Estimates, from a fitted model

Columns: ML-estimated enthalpy of formation [eV per atom]; ML-estimated mean atomic volume [Å³]
ThAsI -1.44 31.8
Li5NpO6 -2.52 9.84
Fr2PtCl6 -1.45 30.1
ThMg3 -0.06 25.2
PaF4 -4.04 14.21
CsReUO7 -2.43 18.20
Na2ThN2 -0.96 16.34
U0.4Sm1.6Sn -0.69 29.0